Estimates, from a fitted model

# ML-estimated Debye temperature [K]; ML-estimated thermal conductivity κ [W m⁻¹ K⁻¹]; ML-estimated volume per atom [Å³ per atom]
CsCrTe$_{2}$: 180 1.24 32.3
CsCr5Se8: 250 1.48 21.7
TbGaO$_{3}$: 510 5.7 11.34
Ir$_{0.7}$Ni$_{0.3}$: 400 73 13.31
CeAlNi$_{2}$: 260 16.5 16.94
Sr$_{2}$Ag$_{5}$O$_{6}$ [#162]: 250 1.84 15.19
Cr$_{6}$Ni$_{6}$C: 480 3.90 11.08
Nb$_{3}$InTe$_{6}$: 190 1.35 27.4
Li$_{0.88}$Nb$_{3}$O$_{0.63}$N$_{3.37}$: 460 14.2 10.78
Te$_{3}$Ru [#221]: 230 12.2 25.0
KCu: 150 41.9 33.4
TaC$_{2}$: 650 51 9.69
Al$_{2}$Si: 450 68 18.08
Er$_{3}$TaNb$_{7}$: 190 12.7 20.5
CeCd2.92Ca0.08: 190 20.0 24.8
Ho6FeTe2: 200 1.15 26.0
YRe2SiN: 340 10.3 15.10
YAsAl: 320 14.6 21.6
Yb2Fe21Si5Mo18Pd3: 410 5.2 13.62
Mg$_{2}$Ag$_{6}$Au$_{3}$: 200 130 16.97
CoAuY: 240 4.31 18.37
Mg8Pt5: 280 66 17.65
Pr$_{4}$MgFe: 180 0.73 28.8
AsIrS$_{6}$Sr$_{2}$: 250 1.25 22.7